compound & symmetry & system & method & remark & result \\
\hline
SrYAlS$_4$ & P2$_1$/m & - & ML-r2SCAN+rVV10 & - & mean electron effective mass 0.62 m_e \\
PbUTe$_6$ & R-3 & - & ML-r2SCAN+rVV10 & - & mean electron effective mass 2.9 m_e \\
CuMg$_2$AlSe$_4$ & I-42m & F on the Se site & ML-r2SCAN with HSE06 band edges & further charges may be stable & transition level above valence band (0/-1) 2.10 eV \\
lead sulfide (100) covered by barium hydride chloride (101) & - & - & ML-r2SCAN+rVV10 with HSE06 band edges & - & valence offset (film less substrate) -2.19 eV \\
a-Ge–Sb–Se (37 at.% Ge, 18 at.% Sb and 45 at.% Se) & - & - & ML-r2SCAN+rVV10 & a learned potential made the glass & density 5.03 g/cm³ \\
Cs$_2$Ta$_2$Zn$_2$Cu$_2$P$_4$O$_{19}$ & P-1 & - & ML-r²SCAN & - & mean electron effective mass 5.4 m_e \\
Pr$_2$Mo$_2$C$_3$ & P2$_1$/c & - & ML-r2SCAN, quasi-harmonic to first order & - & mean linear thermal expansion at 300 K by r2SCAN 5.9 10⁻⁶/K \\
Y2TeO6 & C2/c & - & ML-HSE06 & - & electronic permittivity 3.65 \\
osmium(0001)/boron arsenide (110) (zinc blende type) & - & - & ML-r2SCAN+rVV10 with HSE06 band edges & - & electron barrier 1.45 eV \\
Mg$_4$TaNbN$_6$ & P-1 & - & ML-r²SCAN & - & formation energy -1.25 eV/atom \\
pentavanadium trisilicide/AlGaN$_2$(0001) & - & - & ML-r2SCAN with HSE06 band edges & this method failed a lab check & electron barrier 1.40 eV \\
(001)-oriented Ti$_2$AuAs surface & I4/m & - & ML-PBEsol & - & work function 4.39 eV \\
Y$_5$Hf$_4$BiS$_5$ & I4/m & - & ML-r²SCAN & - & phonon-limited resistivity at 300 K 66 μΩ cm \\
rhenium(0001)/silica(101) (α-cristobalite structure) & - & - & ML-r2SCAN+rVV10 with HSE06 band edges & - & electron barrier 3.67 eV \\
Ti$_3$InN(100) on a SrMg(110) substrate & - & - & ML-r2SCAN+rVV10 & this method failed a lab check & work of separation 1.67 J/m² \\
Ir on InP(001) & - & - & ML-r²SCAN & - & interface energy 0.51 J/m² \\